crystal & symmetry & system & theory & remark & result \\
\hline
tetragonal RhMnYGe$_2$ & I$\bar{4}$m2, No. 119 & - & ML-r2SCAN meta-GGA & - & estimated electronic band gap 0.00 eV \\
In0.625Al0.25Ga0.125As/Al0.6875Ga0.3125As0.625Sb0.375 on GaAs(110) & - & - & ML-HSE06 with spin–orbit coupling & this method failed a lab check & hole barrier from In$_{0.625}$Al$_{0.25}$Ga$_{0.125}$As into Al$_{0.6875}$Ga$_{0.3125}$As$_{0.625}$Sb$_{0.375}$ -0.14 eV \\
tetragonal CuLaOSe & P4/nmm, No. 129 & selenium vacancy ($\mathrm{V_{Se}}$) & ML-HSE06 hybrid DFT & further charges may be stable & (0/1-) thermodynamic transition level above the valence band edge 2.14 eV \\
amorphous Se$_{79}$Zr$_{15}$Sb$_6$ & - & - & ML-r²SCAN with HSE06's shift & a learned potential made the glass; this method failed a lab check & estimated optical band gap (Tauc) 1.39 eV \\
MnVFePt2Rh & Pm & - & ML-r2SCAN meta-GGA & - & enthalpy of formation -0.47 eV/atom \\
rhombohedral Al$_2$S$_3$ & R$\bar{3}$m, No. 166 & silicon dopant on an aluminum site ($\mathrm{Si_{Al}}$) & ML-HSE06 hybrid DFT & further charges may be stable & (1+/0) thermodynamic transition level above the valence band edge 1.84 eV \\
β-Al$_{1.5}$Ga$_{0.5}$O$_3$/β-Al$_{0.75}$Ga$_{1.25}$O$_3$ interface, strained to β-In$_{0.25}$Ga$_{1.75}$O$_3$ (010) & - & - & an ML model of a dielectric-dependent hybrid with spin–orbit coupling & this method failed a lab check & electron barrier from β-Al$_{1.5}$Ga$_{0.5}$O$_3$ into β-Al$_{0.75}$Ga$_{1.25}$O$_3$ -0.67 eV \\
monoclinic La$_2$Si$_2$As$_5$Br & P2$_1$, No. 4 & temperature: 300 & ML-r2SCAN meta-GGA & - & isotropic average of the lattice thermal conductivity tensor at 300 K without isotopic disorder (phonon Boltzmann equation, r2SCAN meta-GGA) 2.05 W m-1 K-1 \\